Rough figures, taken from calculations and perturbed at random

Formula & System & Theory & Remark & Result \\
\hline
α-Al2O3 & substitutional Ga on the Al sublattice paired with an extra, interstitial H atom & approximate HSE06 & Ga_Al–H_i(-3) has rearranged away from the named sites; some electrons of Ga_Al–H_i(-3) may be the host's own; some electrons of Ga_Al(-2) may be the host's own & pair binding energy at total charge -3 -0.87 eV \\
monoclinic HfO2 & single N atom replacing O and the Ca-on-Hf substitution side by side & approximate HSE06 & the host may rearrange around Ca_Hf–N_O(+5); Ca_Hf–N_O(+5) may not be converged; the host may rearrange around Ca_Hf(0); N_O(+5) may not be converged & pair binding energy at total charge +5 2.05 eV \\